Machine-learning estimates, not calculations

silicon carbide (SiC) [No. 216], migration of the Re_{C}–V_{C} pair, 3C, q=+2 / estimated r2SCAN meta-GGA / migration barrier: 5.38 eV
titanium dioxide (TiO2) [No. 141], As_{i} migration, anatase, q=-1 / estimated r2SCAN meta-GGA / migration barrier: 1.13 eV
silicon (Si) [No. 227], migration of the La_{Si}–V_{Si} pair, diamond-cubic, q=0 / ML-predicted HSE06 hybrid DFT / migration barrier: 2.78 eV
zirconia (ZrO2) [No. 14], Cu_{i} migration, monoclinic, q=0 / estimated r2SCAN meta-GGA / migration barrier: 1.81 eV
alumina (Al2O3) [No. 167], migration of the Mn_{Al}–V_{Al} pair, corundum, q=-4 / surrogate r2SCAN meta-GGA / migration barrier: 2.46 eV
hafnium oxide (HfO2) [No. 14], B_{i} migration, monoclinic, q=-1 / ML-estimated r2SCAN meta-GGA / migration barrier: 1.73 eV
Nb [Im-3m], Pt migration by the vacancy mechanism, bcc, on Nb's site, paired with a vacancy of Nb / ML-predicted r2SCAN meta-GGA / migration barrier: 1.38 eV
germanium dioxide (GeO2) [No. 152], I_{i} migration, α-quartz, q=-1 / surrogate r2SCAN meta-GGA / migration barrier: 0.35 eV
molybdenum disulfide (MoS2) [No. 194], Al_{i} migration, bulk 2H, q=-1 / ML-predicted r2SCAN meta-GGA / migration barrier: 1.23 eV
boron arsenide (BAs) [No. 216], H_{i} migration, zinc-blende, q=+1 / ML-r2SCAN meta-GGA / migration barrier: 0.74 eV
aluminum nitride (AlN) [No. 186], Hf_{i} migration, wurtzite, q=+2 / ML-predicted HSE06 hybrid DFT / migration barrier: 2.05 eV
gallium nitride (GaN) [No. 186], O_{i} migration, wurtzite, q=+2 / ML-predicted HSE06 hybrid DFT / migration barrier: 2.32 eV
gallium oxide (Ga2O3) [No. 12], Se_{i} migration, β-phase, q=+6 / ML-predicted HSE06 hybrid DFT / migration barrier: 2.08 eV
tin dioxide (SnO2) [No. 136], Mn_{i} migration, rutile, q=+4 / ML-estimated r2SCAN meta-GGA / migration barrier: 1.19 eV
zinc selenide (ZnSe) [No. 216], Ni_{i} migration, zinc-blende, q=+2 / surrogate HSE06 hybrid DFT / migration barrier: 0.57 eV
calcium fluoride (CaF2) [No. 225], Zr_{i} migration, fluorite-type, q=+4 / surrogate HSE06 hybrid DFT / migration barrier: 3.09 eV